The following values are all machine-learning estimates of the named functional's results, rather than calculations or measurements. Some random noise has been added.

The dopant segregation energy (best interface site relative to the semiconductor interior, negative if the interface is preferred) obtained with ML-r²SCAN for magnesium substituting for Si at the interface of amorphous Al0.6Si0.4O1.7 on silicon(100) (remark: an idealized interface; a learned potential made the glass) is -2.4 eV.
The ML-HSE06 value of the Eb for neutral pair from neutral constituents (positive = bound) for the V_F–Bi_F center in cubic calcium difluoride is 3.4 eV.
With the ML-r²SCAN functional, the interfacial dopant segregation energy for the F_i defect in the interfacial region of Pt7Cu (relaxed from COD 9017665)/silicon(110) (remark: an idealized interface) works out to -0.5 eV.
In ML-r²SCAN, the segregation energy (minimum dopant energy over interface sites minus its energy within the semiconductor) associated with silver at an interstitial site placed at the vanadium digermanide-on-germanium(110) interface (remark: an idealized interface) is -2.1 eV.
